Surrogate-model predictions for materials that may not exist (not calculations).

- Pnma Cr3C(011) on P2/c InTaO4(010): ML-r2SCAN+rVV10 (remark: this method failed a lab check) work of separation per unit area 2.74 J/m^2
- In3GaAs4 [P-43m], interstitial Li: ML-HSE (remark: further charges may be stable) (+/0) level relative to the valence band maximum 0.60 eV